Properties predicted by machine learning for possibly hypothetical materials (not calculations)

| crystal | functional | VBM of the film relative to the substrate [eV] |
|---|---|---|
| P-3m1 MgCl2(0001) on Pnma YCuS2(001) | ML-r²SCAN+rVV10 with HSE06 band edges | -3.0 |